# Machine-learning estimates for possibly hypothetical materials (not simulated directly)

amorphous Ti0.8Nb0.2O2.1 on monolayer WSe2 by ML-r2SCAN with hybrid band edges (remark: a learned potential made the glass; this method failed a lab check) → ΔEc (Ti0.8Nb0.2O2.1 minus WSe2) -0.39 eV